A fitted model's guesses for possibly hypothetical materials (not first-principles results)

Calculations on amorphous Co55Zr35Al10 with ML-DFT (r2SCAN) (remark: a learned potential made the glass) yield a formation energy per atom of -0.14 eV atom⁻¹.
With ML-r2SCAN+rVV10, we obtain for glassy Sn13Si11Se76 (at.%) (remark: a learned potential made the glass) a formation energy per atom of -0.21 eV atom⁻¹.
Calculations on amorphous Sb67Ga10Se10Te13 with ML-r2SCAN+rVV10 (remark: a learned potential made the glass) yield a formation energy per atom of 0.00 eV atom⁻¹.
Calculations on amorphous Ti42Sn30In28 oxide with ML-r2SCAN+rVV10 (remark: a learned potential made the glass) yield a formation energy per atom of -2.46 eV atom⁻¹.
Calculations on glassy Nb2O5–Al2O3 (52 mol% Nb2O5, 48 mol% Al2O3) with ML-r2SCAN+rVV10 (remark: a learned potential made the glass) yield a formation energy per atom of -2.99 eV atom⁻¹.
Calculations on amorphous B65Ni25O10 at 2.220 g/cm³ with ML-r2SCAN+rVV10 (remark: a learned potential made the glass) yield a formation energy per atom of -0.16 eV atom⁻¹.
Calculations on glassy SnO2–ZnO–In2O3–Ga2O3 (74.7 mol% SnO2, 15.4 mol% ZnO, 6.6 mol% In2O3, 3.3 mol% Ga2O3) with ML-r2SCAN+rVV10 (remark: a learned potential made the glass) yield a formation energy per atom of -1.75 eV atom⁻¹.
Calculations on glassy In2O3–La2O3–GeO2 (69.2 mol% In2O3, 23.1 mol% La2O3, 7.7 mol% GeO2) with ML-r2SCAN+rVV10 (remark: a learned potential made the glass) yield a formation energy per atom of -2.24 eV atom⁻¹.